Neural-network predictions for materials that may not exist (not calculations):

[ML-DFT-HSE06] IrGd₄LiO₈ (space group No. 65): predicted band gap = 2.52 eV
[ML-DFT-HSE06] RaRb₂Si₂Se₂O₁₂ (space group No. 148): predicted band gap = 4.85 eV
[ML-DFT-HSE06] MoCeN₄H₂ (space group No. 6): predicted band gap = 1.69 eV
[ML-DFT-HSE06] Cu13As2 (space group P-1): predicted band gap = 0.00 eV
[ML-DFT-HSE06] Ge₂CuAu (space group No. 160): predicted band gap = 0.00 eV
[ML-DFT-HSE06] ZnLaO₂ (space group No. 2): predicted band gap = 0.74 eV
[ML-DFT-HSE06] ZrNiMgO₄ (space group No. 13): predicted band gap = 4.89 eV
[ML-DFT-HSE06] Ag₉Ta₁₃LuNa₃O₄₀ (space group No. 141): predicted band gap = 3.19 eV
[ML-DFT-HSE06] S₁₄H₁₂Br₄ (space group No. 2): predicted band gap = 3.39 eV
[ML-G0W0 with spin-orbit coupling] alpha-gallium germanium telluride: predicted band gap = 0.91 eV
[ML-DFT-HSE06] Ba₂MgO₆H₆ (space group No. 14): predicted band gap = 6.24 eV
[ML-G0W0 with spin-orbit coupling] AgPa₆NaO₁₆ (space group No. 164): predicted band gap = 3.94 eV
[ML-DFT-HSE06] In4B6Sb3As5P2 (space group P-4m2): predicted band gap = 0.56 eV
[ML-DFT-HSE06] Sm2(XeF2)5(AsF6)6 (space group C2/m) (remark: 4f levels left out): predicted band gap = 4.91 eV
[ML-DFT-HSE06] Ba16Zr3Ti12WO48 (space group R3m): predicted band gap = 0.91 eV
[ML-GW (G₀W₀@r2SCAN)] Sn₂Sr₃S₇ (space group No. 63): predicted band gap = 1.70 eV
[ML-DFT-HSE06] CuIn₄SiAs₄ (space group No. 156): predicted band gap = 0.00 eV
[ML-DFT-HSE06] Ag3Cd2SbO6 (space group P-1): predicted band gap = 1.33 eV
[ML-DFT-HSE06] N₂O₇Se₂ (space group No. 138): predicted band gap = 3.70 eV
[ML-DFT-HSE06] Ag₂NaAsS₄ (space group No. 1): predicted band gap = 1.96 eV
[an ML model of an optimally tuned hybrid] disodium cyanamide (space group No. 139): predicted band gap = 6.16 eV
[ML-DFT-HSE06] Zn₂CoBaGe (space group No. 123): predicted band gap = 0.00 eV
[ML-DFT-HSE06] LiYMo6Se8 (space group Pm): predicted band gap = 1.36 eV
[ML-DFT-HSE06] TaY₃Tb₃SrF₂₅ (space group No. 1) (remark: 4f levels left out): predicted band gap = 7.37 eV